Machine-learning estimates, not calculations

Q: What does ML-estimated HSE06 give for Al replacing a La atom next to a Sb atom occupying a La site in hexagonal La2O3?
A: The binding energy associated with Al_La(0) + Sb_La(-2) → Al_La–Sb_La(-2) is 0.33 eV.

Task: estimate the estimated HSE06 result for platinum replacing a silicon atom paired with a Si_i interstitial in diamond cubic Si (Fd-3m) (remark: shallow levels aren't counted).
Answer: transition level below conduction band (0/-1) 0.21 eV